# Estimates from a network trained on simulations for known or invented materials (not calculations)

- C17H13F3N2O3S (P-1), (10-1) surface: ML-r2SCAN+rVV10 γ_surf 0.1 J/m2
- Mo4V (R-3m), (10-10) slab: ML-r²SCAN γ_surf 3.3 J/m2